Recall: the ML-estimated lattice constant c of Ca7Cl2F12 (P-6) is 7.05 angstroms.

Recall: the ML-estimated dielectric constant ε_∞ of Al0.84In0.16N is 4.8.

Recall: the ML-estimated Poisson's ratio of SiTiV is 0.26.

Recall: the ML-estimated band gap of P42/mnm FeGa2.85Al0.15 is 0.60 eV.